Hf2PdRuSb2 (I-42d) by ML-r2SCAN → inverse volume compressibility 146 GPa
Ir2RhSi4Sr (R-3m) by ML-r2SCAN → inverse volume compressibility 130 GPa
FP4Rh2 (Cm) by ML-r2SCAN → inverse volume compressibility 129 GPa
Al6O11Sr2 (P21/c) by ML-r2SCAN → inverse volume compressibility 111 GPa
CrF6GaIn (P312) by ML-r²SCAN+U → inverse volume compressibility 31 GPa
As2Bi2Li3Mn2Ti9 (P2/m) by ML-r2SCAN → inverse volume compressibility 68 GPa
B3FeHf4Sc4V4 (R3m) by ML-r2SCAN → inverse volume compressibility 110 GPa
Ba15Zr6Al6O13 (P4/mmm) by ML-r2SCAN → inverse volume compressibility 60 GPa
Cs6LaO7Br (Cmcm) by ML-r²SCAN+rVV10 → inverse volume compressibility 26 GPa
AlIn3Se4 (P-4m2) by ML-r2SCAN → inverse volume compressibility 31 GPa
Ca2Ir2Si2TiZr3 (P-6m2) by ML-r2SCAN → inverse volume compressibility 97 GPa
ScIn3C3 (P63/mmc) by ML-r2SCAN → inverse volume compressibility 133 GPa
HfTa2Al4 (I4/mmm) by ML-r2SCAN → inverse volume compressibility 149 GPa
GeSb5Sc8 (I-4) by ML-r2SCAN → inverse volume compressibility 77 GPa
HgS2Tl2 (C2/m) by ML-r2SCAN → inverse volume compressibility 16 GPa
BaCO4Sr (P21/m) by ML-r2SCAN → inverse volume compressibility 56 GPa
Ni2Pd7Sr3 (R-3m) by ML-r2SCAN → inverse volume compressibility 102 GPa
IrPaV2 (P4/mmm) by ML-r2SCAN → inverse volume compressibility 178 GPa
GeSbSe8Te2Y10 (P-4m2) by ML-r²SCAN+rVV10 → inverse volume compressibility 71 GPa
CoF6HgZn (P-31c) by ML-r²SCAN+U → inverse volume compressibility 80 GPa
BaCuHgS3 (C2/m) by ML-r2SCAN → inverse volume compressibility 38 GPa
Ga5Y (P6/mmm) by ML-r2SCAN → inverse volume compressibility 70 GPa
Ce6Mg23Si (Fm-3m) by ML-r2SCAN → inverse volume compressibility 40 GPa
CaRhPdSn (F-43m) by ML-r2SCAN → inverse volume compressibility 110 GPa